Estimates for ideal, clean interfaces

compound & theory & remark & work of separation W$_{sep}$ [J m⁻²] \\
\hline
CuZn(110)–tantalum hemicarbide (01$\bar{1}$2) interface & surrogate r2SCAN+rVV10 & this method has passed no lab check, and failed one on pairs that react & 3.43 \\
TiGa$_3$(112) on a Gd$_2$BiO$_2$(001) substrate & surrogate r2SCAN+rVV10 & - & 2.08 \\
iridium(111) on a niobium arsenide (103) substrate & surrogate r2SCAN+rVV10 & - & 3.29 \\
sodium fluoride (100) on a silver sulfate (011) substrate & surrogate r2SCAN+rVV10 & - & 0.46 \\
zirconium monosilicide (010) on a ruthenium(10$\bar{1}$0) substrate & surrogate r2SCAN+rVV10 & - & 4.65 \\
Cd(0001) on ZrO2(210) (polar orthorhombic hafnia structure) & surrogate r2SCAN+rVV10 & this method failed a lab check: a work of adhesion's change between two substrates & 0.66 \\
R-3m Y2C(0001) on Pnma YAlO3(110) & surrogate r2SCAN+rVV10 & this method failed a lab check: work of separation & 1.55 \\
iridium oxide (110) on a cadmium diarsenide (110) substrate & surrogate r2SCAN+rVV10 & this method failed a lab check: work of separation & 1.03 \\
gadolinium scandate (110) on a tungsten disulfide (0001) substrate & surrogate r2SCAN+rVV10 & - & 0.36 \\
Co$_2$MnGe(100) on an InGaN$_2$(100) [wurtzite (11-20)] substrate & surrogate r2SCAN+rVV10 & this method failed a lab check: work of separation & 3.09 \\
cesium chloride (100) on a zinc selenide (100) substrate & surrogate r2SCAN+rVV10 & - & 1.03 \\
Fm-3m Ag(110) on Pnma NdScO3(001) & surrogate r2SCAN+rVV10 & this method failed a lab check: work of separation & 1.11 \\